Estimates, from a fitted model

Each compound, then its ML-estimated band gap [eV]
OsZn2SeO7: 2.97
CeTm0.85Dy0.15S3: 1.35
Ag0.98Na0.02Nb3Te2O12: 3.10
Ba2SiH2Cl2O4: 6.79
W0.92S0.08O3: 2.84
LiTl2NbS4: 2.37
Na2.85Li0.15As: 1.11
Ag2MgTe4Si: 1.77
Se8SiV4: 0.36
KZn3.6Cd0.4As3: 0.89
La0.96Nd0.04ZnPO (P4/nmm): 1.66
Gd2CrAlO6: 3.92
Lu0.1Ho1.9Ti2O7: 3.63
ZnPrAgO3: 2.69
Pd3K2S4: 1.61
GaInCs2S4: 3.50
Pb0.34Sn0.66S: 1.02
In2SnGeSe6: 1.49
GdMgCuSe3: 1.90
K0.4Mg0.5Ge1.5Ga0.6N3: 3.44
PrSn2Te6Zn (Pmc2_1): 0.57
InNaS2O6: 4.82
BaZn1.8Be0.2P2: 0.90
Ge2Sb2Se5: 0.92
PPtS: 1.22
RbAlGe3Se8: 2.28
CsH2(ClO3)3: 7.77
Hg0.02Pb0.98Te0.55Se0.35S0.1: 0.31
NaSi0.1Sb0.9 (P21/c): 0.88
BaZr0.8Sn0.2TeO6: 3.71
Rb2Cd3B16S28: 3.01
Cu2GePbS4: 1.80